Predictions of a model fitted to DFT (not simulated directly)

Calculations on C9H13Br2NO2 in P21, #4 with ML-r2SCAN+rVV10 yield an energy offset between the first and second valence bands of 0.001 eV.